Approximate values from a learned model.

Ba$_2$Zn(PO$_4$)$_2$ (space group P2$_1$/c, no. 14)
functional: ML-r2SCAN+U and HSE06
electronic permittivity: 2.66

EuTiO3 (space group Pm-3m)
functional: ML-r2SCAN+rVV10
shear modulus: 116 GPa

stannite-type silver zinc tin sulfide
functional: ML-DFT-r2SCAN
mean linear thermal expansion at 300 K: 6.3 ppm/K

K$_2$BiMo$_2$IrS$_2$O$_{16}$ (space group P$\bar{1}$, no. 2), (001)-oriented surface, from the bulk band edges
functional: ML-DFT-HSE06
ionization potential: 6.02 eV

C$_8$H$_7$BrO$_2$Ru (space group P$\bar{1}$, no. 2), (010)-oriented surface, from the bulk band edges
functional: ML-r2SCAN+rVV10
ionization potential: 5.45 eV

Zr$_5$BPb$_3$ (space group P6$_3$/mcm, no. 193), (10$\bar{1}$0)-oriented surface
functional: ML-DFT-r2SCAN
work function: 4.21 eV

C12H36Cl3CrO6S6 (space group R-3)
functional: ML-DFT-r2SCAN
hole mass: 31.1 m_e

KMg$_3$InTe$_5$ (space group P$\bar{1}$, no. 2)
functional: ML-DFT-PBEsol
formation energy: -0.73 eV/atom

Co(ClO3)2 (space group P3)
functional: ML-DFT-r2SCAN
bulk modulus: 21.3 GPa

Hf3Co2Cu2Bi4 (space group P-4m2), (112) surface
functional: ML-DFT-r2SCAN
ionization potential: 4.19 eV

silver tetrafluoroaurate (space group C2/c, no. 15)
functional: ML-DFT-r2SCAN
static dielectric constant: 5.89

Rb$_2$AgP (space group Cmcm, no. 63)
functional: ML-DFT-r2SCAN
shear modulus: 10.1 GPa